Estimates, from a fitted model

# ML-estimated volume per atom [Å³]; ML-estimated rigidity modulus [GPa]; ML-estimated enthalpy of formation from the elements [eV/at.]
ZrSeO5 is 14.85 36.9 -2.05
Al$_2$Sn$_2$O$_7$ (No. 15) is 11.13 89 -2.56
Fe3Al0.4Si0.6 is 11.70 76 -0.22
Eu$_2$MoO$_6$ is 13.20 54 -2.96
BSeF$_7$ is 14.18 6.9 -2.23
TlGa$_5$Te$_8$ is 31.6 14.5 -0.48
Ba$_3$As$_2$ is 36.7 16.2 -1.24
Y$_6$CuSe$_2$ is 25.6 28.5 -0.99
CdAlF$_5$ (No. 15) is 12.50 35.2 -3.24
K$_2$MgAlF$_7$ is 13.14 35.4 -3.67
RbMoI$_3$ is 39.4 6.0 -0.90
B$_6$Cd$_2$O$_{12}$Sr is 10.53 44.7 -2.55
CrTiSbO6 is 10.60 111 -2.38
Tl$_2$HgGeSe$_4$ (No. 121) is 26.9 11.4 -0.34
KNaCrO$_4$ is 15.69 15.9 -2.03
CsYH$_3$Cl$_7$ is 25.3 5.9 -1.70
K$_3$P$_3$H$_5$N is 18.61 8.5 -0.37
Ba$_2$InSbO$_6$ (No. 14) is 14.09 89 -2.51
LiCo$_2$As is 11.39 72 -0.32
Na$_6$V$_4$Pb$_3$S$_{16}$ is 24.1 10.7 -0.92
Ag$_2$Cd$_{0.8}$Zn$_{0.2}$SnSe$_4$ (No. 121) is 27.0 13.9 -0.38
Pbca BrH$_{3}$O$_{4}$RbV is 15.13 10.2 -1.63
Pd$_2$Ga$_{0.05}$Ag$_{0.95}$ is 15.35 44.9 -0.07
N$_2$TeOSCl$_2$ is 22.4 6.5 -0.15